## tetragonal AsWO₆ (P4/nmm)
ML-HSE06, on the structure from r2SCAN+U results
electronic part of the relative permittivity (ε_el): 4.9

## trigonal BaRuV₂O₈ (P3̄)
ML-r2SCAN+U and HSE06 results
electronic part of the relative permittivity (ε_el): 4.3

## rhombohedral SnSi₂Se₃S₃ (R3)
ML-DFT-HSE06 results
electronic part of the relative permittivity (ε_el): 5.6

## orthorhombic ordered Cd₀.₅Zn₀.₅S (Pmc2₁)
ML-DFT-r2SCAN results
electronic part of the relative permittivity (ε_el): 5.4

## tetragonal Mg₄Ti₂AgC₆N₁₁ (P4/mbm)
ML-DFT-HSE06 results
electronic part of the relative permittivity (ε_el): 4.6

## ScBiSb8O22 (Pc)
ML-DFT-HSE06 results
electronic part of the relative permittivity (ε_el): 4.2

## Li2TiTeO6 (Pnn2)
ML-DFT-r2SCAN results
high-frequency dielectric constant ε_∞ (r2SCAN): 4.2

## CsMgPS4 (P21/m)
ML-DFT-r2SCAN results
high-frequency dielectric constant ε_∞ (r2SCAN): 3.8

## Au2O2Se (Pnnm)
ML-DFT-r2SCAN results
electronic part of the relative permittivity (ε_el): 8

## tetragonal Bi₂O₂Se (I4/mmm)
ML-DFT-r2SCAN results
high-frequency dielectric constant ε_∞ (r2SCAN): 11

## LaAlO3 (I4/mcm)
ML-DFT-r2SCAN results
electronic part of the relative permittivity (ε_el): 4.4

## cubic Al₁₀InSb₉P₂ (P4̄3m)
ML-DFT-HSE06 results
electronic part of the relative permittivity (ε_el): 10

## La3AlO6 (Cmc21)
ML-DFT-HSE06 results
electronic part of the relative permittivity (ε_el): 3.6

## tetragonal La₂CaO₂Se₂ (P4̄m2)
ML-DFT-r2SCAN results
electronic part of the relative permittivity (ε_el): 5.3

## NaBeLaO3 (P21/c)
ML-PBE0 results
electronic part of the relative permittivity (ε_el): 3.4

## hexagonal Zn₂P₆W₃O₂₃ (P6₃mc)
ML-r2SCAN+U results
electronic part of the relative permittivity (ε_el): 3.3